{"compound": "zinc carbide (Zn2C3)", "space_group": "C2/m, no. 12", "system": "(001) surface plane, from the bulk band edges", "method": "ML-r2SCAN", "VBM depth below vacuum [eV]": 4.28}
{"compound": "hafnium titanium arsenide (HfTi4As3)", "space_group": "Pnma, no. 62", "method": "ML-r2SCAN", "B0 [GPa]": 142}